Calculated results with some random noise added

monoclinic HfO2 [P21/c], Sc on Hf's site next to interstitial Li
functional: approximate HSE06
binding energy for (Sc(Hf)–Liᵢ)× from Sc(Hf)′ + Liᵢ• (positive means attraction): 0.64 eV

diamond cubic Si [Fd-3m], Al on Si's site next to interstitial F
functional: approximate HSE06
binding energy for neutral pair from neutral constituents (positive means attraction): 2.82 eV

cubic indium(III) oxide, Zn–H defect pair (Zn(In)–Hᵢ)
functional: approximate HSE06
binding energy for neutral pair from neutral constituents (positive means attraction): 2.57 eV

monoclinic zirconium dioxide, Cl–Sc defect pair (ClO–ScZr)
functional: approximate HSE06
remark: the host may rearrange around Cl_O(+3)
binding energy for (Cl(O)–Sc(Zr))•• from Cl(O)••• + Sc(Zr)′ (positive means attraction): 1.1 eV

gallium(III) nitride (GaN), Fe–Zn defect pair (FeGa–ZnGa)
functional: approximate HSE06
binding energy for (Fe(Ga)–Zn(Ga))′ from Fe(Ga)× + Zn(Ga)′ (positive means attraction): -0.09 eV

wurtzite AlN [P63mc], Ge on Al's site next to a vacancy of N
functional: approximate HSE06
binding energy for neutral pair from neutral constituents (positive means attraction): 2.86 eV

monoclinic gallium(III) oxide, In–N defect pair (InGa–NO)
functional: approximate HSE06
remark: In_Ga–N_O(+5) can rearrange into a lower defect; the host may rearrange around In_Ga–N_O(+5); In_Ga–N_O(+5) may not be converged
binding energy for (In(Ga)–N(O))••••• from In(Ga)× + N(O)•••• + h⁺ (positive means attraction): -1.95 eV

sinoite (disilicon dinitride oxide), nitrogen–silicon divacancy (VN–VSi)
functional: approximate HSE06
remark: v_N–v_Si can rearrange into a lower defect; v_N can rearrange into a lower defect; v_Si can rearrange into a lower defect
binding energy for (Vac(N)–Vac(Si))• from Vac(N)• + Vac(Si)× (positive means attraction): 2.82 eV

alpha-quartz SiO2 [P3221], N on O's site next to interstitial Na
functional: approximate HSE06
remark: the host may rearrange around N_O–Na_i(-2); some electrons of N_O–Na_i(-2) may be the host's own; the host may rearrange around Na_i(-1)
binding energy for (N(O)–Naᵢ)′′ from N(O)′ + Naᵢ′ (positive means attraction): -0.54 eV

zinc telluride (ZnTe), vacancy–H defect pair (Vac(Te)–Hᵢ)
functional: approximate HSE06
remark: v_Te–H_i can rearrange into a lower defect; v_Te can rearrange into a lower defect
binding energy for Fermi level at the valence band maximum (positive means attraction): 0.07 eV

α-Al2O3 [R-3c], C on Al's site next to Ga on Al's site
functional: approximate HSE06
remark: C_Al–Ga_Al(-5) can rearrange into a lower defect; C_Al–Ga_Al(-5) has rearranged away from the named sites; the host may rearrange around C_Al–Ga_Al(-5); some electrons of C_Al–Ga_Al(-5) may be the host's own; C_Al–Ga_Al(-5) may not be converged; the host may rearrange around C_Al(-3); some electrons of Ga_Al(-2) may be the host's own
binding energy for (C(Al)–Ga(Al))′′′′′ from C(Al)′′′ + Ga(Al)′′ (positive means attraction): 2.04 eV

zinc-blende InP [F-43m], Mg on In's site next to Mg on In's site
functional: approximate HSE06
binding energy for (Mg(In)–Mg(In))′′ from Mg(In)′ + Mg(In)′ (positive means attraction): -0.37 eV

HfZrO4 [Pc], Sr on Hf's site next to Y on Hf's site, an ordered alloy
functional: approximate HSE06
remark: the host may rearrange around Sr_Hf(+1)
binding energy for (Sr(Hf)–Y(Hf))× from Sr(Hf)• + Y(Hf)′ (positive means attraction): 0.41 eV

4H-silicon carbide [P6₃mc], B–O defect pair (B(Si)–Oᵢ)
functional: approximate HSE06
remark: B_Si–O_i can rearrange into a lower defect
binding energy for (B(Si)–Oᵢ)× from B(Si)′ + Oᵢ• (positive means attraction): 2.08 eV

α-calcium fluoride, Y–F defect pair (Y(Ca)–Fᵢ)
functional: approximate HSE06
remark: the host may rearrange around Y_Ca–F_i(-1)
binding energy for (Y(Ca)–Fᵢ)′ from Y(Ca)× + Fᵢ′ (positive means attraction): 0.55 eV

gallium(III) arsenide (GaAs), Cu–Zn defect pair (CuGa–ZnGa)
functional: approximate HSE06
binding energy for (Cu(Ga)–Zn(Ga))× from Cu(Ga)× + Zn(Ga)′ + h⁺ (positive means attraction): -0.01 eV

molybdenite (molybdenum disulphide) [P6₃/mmc], Cl–F defect pair (ClS–FS)
functional: approximate HSE06
binding energy for (Cl(S)–F(S))′ from Cl(S)× + F(S)′ (positive means attraction): 0.44 eV

tetragonal stannous oxide, tin divacancy (VSn–VSn)
functional: approximate HSE06
remark: the host may rearrange around v_Sn–v_Sn(-2)
binding energy for neutral pair from neutral constituents (positive means attraction): 0.1 eV

IGZO (InGaZnO₄) [P2/m], N–Si defect pair (NO–SiGa), atomically ordered alloy
functional: approximate HSE06
remark: the host may rearrange around N_O(+2)
binding energy for (N(O)–Si(Ga))••• from N(O)•• + Si(Ga)• (positive means attraction): -0.88 eV

alpha-quartz germania [P3₁21], F–vacancy defect pair (FO–VGe)
functional: approximate HSE06
remark: F_O–v_Ge can rearrange into a lower defect; v_Ge can rearrange into a lower defect
binding energy for (F(O)–Vac(Ge))′ from F(O)• + Vac(Ge)′′ (positive means attraction): 3.74 eV

ZrSiO4 [I41/amd], Al on Si's site next to P on Si's site
functional: approximate HSE06
binding energy for neutral pair from neutral constituents (positive means attraction): 5.23 eV

h-boron nitride, C–C defect pair (CN–CN)
functional: approximate HSE06
binding energy for Fermi level in the middle of the gap (positive means attraction): -0.03 eV

zinc-blende Si₀.₅Ge₀.₅, C–O defect pair (C(Si)–Oᵢ), atomically ordered alloy
functional: approximate HSE06
remark: C_Si–O_i(0) can rearrange into a lower defect; C_Si(0) can rearrange into a lower defect
binding energy for Fermi level at the valence band maximum (positive means attraction): 0.25 eV

zinc(II) oxide (ZnO), Al–S defect pair (AlZn–SO)
functional: approximate HSE06
remark: the host may rearrange around S_O(+2)
binding energy for Fermi level at the valence band maximum (positive means attraction): -0.74 eV